Read every value below as a machine-learned estimate of what the stated method would give, not as a calculation or measurement. Some random noise has been added.

Note that the ML-predicted r2SCAN segregation energy (best interface site versus semiconductor bulk, negative values favour pile-up) for a substitutional Te atom at the junction of amorphous Zr0.9Al0.1O1.95 and Si(001) (remark: an idealized interface; a learned potential made the glass) is -0.52 eV.
The dopant segregation energy (positive if the dopant prefers the semiconductor interior to every interface site) obtained with ML-predicted r2SCAN for an extra Na atom between lattice sites located at the Si(001)/Zr2Ag boundary (remark: an idealized interface) is -1.9 eV.
Note that the ML-predicted r2SCAN interfacial dopant segregation energy for a single Hf interstitial at the interface that Si(111) forms with YGa2 (relaxed from COD 1523117) (remark: an idealized interface) is -1.02 eV.
We consider interstitial F at the interface of Ge(001) with an overlayer of Mo8P5 (relaxed from COD 1527600) (remark: an idealized interface), for which the ML-predicted r2SCAN energy of segregation (dopant at the optimal interface site minus dopant in the semiconductor) is about -0.8 eV.
Method: ML-predicted r2SCAN; property: interface segregation energy (lowest-energy interface site minus semiconductor bulk site); structure: one Nb atom in an interstitial position at the boundary between Si(001) and a film of Zr2Ag (remark: an idealized interface); value: about -2.4 eV.
With exchange and correlation described by ML-predicted r2SCAN, the segregation energy per dopant atom for the WB2 (relaxed from COD 1510852)/Si(111) heterointerface hosting the S_Si substitutional defect (remark: an idealized interface) is -2.6 eV.
For an interstitial Li atom at the buried interface of Ir2Si (Co2Si type)-covered Si(110) (remark: an idealized interface), ML-predicted r2SCAN gives the best-site segregation energy (interface minus semiconductor interior) as -0.7 eV.
As for interstitial vanadium at the interface of LaC2 (relaxed from COD 4124622) on Si(001) (remark: an idealized interface), the energy of segregation (dopant at the optimal interface site minus dopant in the semiconductor) with ML-predicted r2SCAN comes out at -1.7 eV.
Our ML-predicted r2SCAN estimate of the segregation energy (energy change on moving the dopant from inside the semiconductor to its most stable interface site) for Ga on a host lattice site at the interface of Gd5Si3 on Ge(111) (remark: an idealized interface) is -0.5 eV.
This section concerns the ZrW2 (relaxed from COD 1540828)/Si(001) heterointerface hosting C occupying one Si site (remark: an idealized interface), whose segregation energy (minimum dopant energy over interface sites minus its energy within the semiconductor) in ML-predicted r2SCAN is about -0.8 eV.
The dopant segregation energy obtained with ML-predicted r2SCAN for an extra Zr atom between lattice sites at the junction of Nb3Ga (relaxed from COD 1522559) and Si(111) (remark: an idealized interface) is -3.5 eV.
Using ML-predicted r2SCAN, we find that the segregation energy (final minus initial energy as the dopant leaves the semiconductor interior for the best interface site) for Zr at an interstitial site at the interface between LaGe and Si(111) (remark: an idealized interface) is about -2.03 eV.
For the interface segregation energy (lowest-energy interface site minus semiconductor bulk site) for W at an interstitial site located at the Ge(111)/Cr boundary (remark: an idealized interface), the ML-predicted r2SCAN value is -3.04 eV.
The ML-predicted r2SCAN data give the minimum segregation energy (interface minus semiconductor interior, at the most favourable site) for the Te-on-Ge substitution at the boundary between Ge(110) and a film of In (remark: an idealized interface) as about -2.1 eV.
According to ML-predicted r2SCAN, the dopant segregation energy for the Mo3Si/Ge(001) interface with Te on the Ge sublattice (remark: an idealized interface) equals about -1.9 eV.
